Machine-learning estimates, not calculations

NaInSe2(10-14)/Mg2GeO4(110) was studied in estimated r²SCAN+rVV10, where its work of separation equals 1.09 J m⁻².